Estimates from a network trained on simulations:

Calculations on NaYS2(0001) (P6_3/mmc) with ML-DFT (r2SCAN) yield an ionisation energy of 3.32 eV.